Output of a DFT surrogate.

We ran ML-r²SCAN+rVV10 on C8H12Li2N2O13 [P21/m] and found that its shear modulus μ is 12.6 GPa.